Estimated by a model fitted to DFT

| Compound | System | Method | Remark | E(5+/3+) - E_VBM [eV] |
|---|---|---|---|---|
| m-HfO2 | (As_O + Ti_Hf) complex | estimated DFT-HSE06 | shallow levels aren't counted | 1.63 |